Estimated by a model fitted to DFT

With estimated HSE06, we obtain for a Nb atom occupying a Hf lattice site next to a F atom occupying an O lattice site (Nb(Hf)–F(O)) in monoclinic HfO2 (space group P21/c, monoclinic) (remark: shallow levels aren't counted) a double donor level (2+/+) above Ev of 3.39 eV.